Estimated by a model fitted to DFT

With ML-DFT-HSE06, we obtain for a pair made of substitutional P on the O site and substitutional Lu on the Hf site (PO–LuHf) in monoclinic hafnium oxide an association energy (Lu_Hf′ + P_O••••••• ⇌ (Lu_Hf-P_O)••••••, positive means attraction) of 1.84 eV.
Calculations on a pair made of substitutional Y on the La site and substitutional Se on the O site (YLa–SeO) in A-lanthanum oxide with ML-DFT-HSE06 yield an association energy (EF = Ev + Eg/2, positive means attraction) of 0.36 eV.
Calculations on Si on Sr's site next to Zr on Ti's site in tetragonal SrTiO3 (I4/mcm) with ML-predicted DFT-HSE06 yield an association energy (neutral defects, positive means attraction) of 0.01 eV.
Calculations on a pair made of substitutional Ge on the Al site and substitutional Ga on the Al site (GeAl–GaAl) in aluminum arsenide with surrogate DFT-HSE06 yield an association energy (neutral defects, positive means attraction) of 0.02 eV.
Calculations on a pair made of substitutional W on the B site and substitutional Si on the N site (WB–SiN) in c-boron nitride with ML-predicted DFT-HSE06 yield an association energy (Si_N′ + W_B× ⇌ (Si_N-W_B)′, positive means attraction) of 1.35 eV.
With ML-estimated DFT-HSE06, we obtain for a pair made of substitutional Sn on the Ga site and substitutional Ca on the Ga site (SnGa–CaGa) in gallium antimonide an association energy (Ca_Ga′ + Sn_Ga• ⇌ (Ca_Ga-Sn_Ga)×, positive means attraction) of 0.2 eV.
With ML-DFT-HSE06, we obtain for Ga on Al's site next to W on Al's site in wurtzite AlN (P63mc) an association energy (p-type limit, EF = Ev, positive means attraction) of -0.11 eV.
With ML-estimated DFT-HSE06, we obtain for a pair made of a F interstitial and substitutional Pd on the C site (Fᵢ–Pd_C) in 3C-silicon carbide an association energy (Pd_C• + Fᵢ• ⇌ (Pd_C-Fᵢ)••, positive means attraction) of 1.29 eV.